| crystal | symmetry | theory | estimated smallest direct gap [eV] |
|---|---|---|---|
| ScSe(PO4)2 | C2/m | ML-DFT (r2SCAN) | 1.6 |